rhombohedral MnSe in R-3 | ML-HSE06 hybrid DFT | high-frequency relative permittivity 6.44
monoclinic TiNb2O6 in Pc | ML-HSE06, on the structure from r2SCAN+U | high-frequency relative permittivity 8.4
monoclinic HfTi16Sn7O48 in C2/m | ML-HSE06 hybrid DFT | high-frequency relative permittivity 5.10
KSbB2O6 in Cc | ML-HSE06 hybrid DFT | high-frequency relative permittivity 2.69
trigonal NaLiMg3S4 in P3m1 | ML-r2SCAN meta-GGA | electronic contribution to the dielectric constant from r2SCAN 3.79
monoclinic K3BS3 in P21/c | ML-HSE06 hybrid DFT | high-frequency relative permittivity 3.16
SrIn2SiN4 in I-42m | ML-HSE06, on the structure from r2SCAN | optical dielectric constant ε∞ calculated with HSE06 5.48
orthorhombic Ba2In2Ga5BiSe5S8 in Cmc21 | ML-r2SCAN and r2SCAN+rVV10 | high-frequency relative permittivity 6.29
monoclinic RaSrCrO5 in C2/m | ML-HSE06 hybrid DFT | high-frequency relative permittivity 3.37
orthorhombic NiGaON in Pmn21 | ML-r2SCAN meta-GGA | electronic contribution to the dielectric constant from r2SCAN 6.54
LaTi3Zn3Ga7O21 in C2/c | ML-r2SCAN meta-GGA | high-frequency relative permittivity 4.29
K2NbO2F3 in Pnma | ML-r2SCAN meta-GGA | high-frequency relative permittivity 2.62
monoclinic RbHoW2O8 in C2/c | ML-r2SCAN meta-GGA | high-frequency relative permittivity 4.06
orthorhombic Ag2HfSiO5 in Pnma | ML-r2SCAN meta-GGA | electronic contribution to the dielectric constant from r2SCAN 4.21
monoclinic CuMgGe3N5 in P21/c | ML-r2SCAN meta-GGA | electronic contribution to the dielectric constant from r2SCAN 5.66
monoclinic NdNbO4 in Pc | ML-HSE06 hybrid DFT | high-frequency relative permittivity 4.47
Li2SnS2 in P-3m1 | ML-r2SCAN meta-GGA | high-frequency relative permittivity 7.31
CdAlSbTe in R3m | ML-HSE06, on the structure from r2SCAN+rVV10 | optical dielectric constant ε∞ calculated with HSE06 8.7
CaSrV4N8 in P-31m | ML-HSE06 hybrid DFT | high-frequency relative permittivity 7.03
Ba6Ta3V3IrO23 in C2/c | ML-r2SCAN meta-GGA | electronic contribution to the dielectric constant from r2SCAN 4.63
Bi4Se3O12 in I-43d | ML-HSE06 hybrid DFT | high-frequency relative permittivity 4.33
monoclinic NiCo2SiO4 in Cm | ML-r2SCAN+U and HSE06 | high-frequency relative permittivity 4.86
AgNiBiF6 in P-31c | ML-r2SCAN+U and HSE06 | high-frequency relative permittivity 2.60
monoclinic V2BrClF4 in Cm | ML-HSE06 hybrid DFT | high-frequency relative permittivity 3.06
orthorhombic KNbB2O6 in Pmn21 | ML-r2SCAN meta-GGA | high-frequency relative permittivity 3.13
triclinic KCsSe2O7 in P-1 | ML-r2SCAN meta-GGA | electronic contribution to the dielectric constant from r2SCAN 2.45
AlAsSiS in P-3m1 | ML-r2SCAN meta-GGA | electronic contribution to the dielectric constant from r2SCAN 7.02
Nd4Zn2AgBiSe6S4 in Pmm2 | ML-r2SCAN and r2SCAN+rVV10 | high-frequency relative permittivity 8.5
orthorhombic SrK2GeSe4 in I222 | ML-r2SCAN meta-GGA | electronic contribution to the dielectric constant from r2SCAN 4.54
Sr4Ru3Pt3O16 in P-1 | ML-HSE06 hybrid DFT | high-frequency relative permittivity 6.61
tetragonal BaAg2O2 in I41/amd | ML-r2SCAN meta-GGA | high-frequency relative permittivity 5.38
cubic La3Pa6Co6Ni3Sb11 in F-43m | ML-r2SCAN meta-GGA | high-frequency relative permittivity 23.9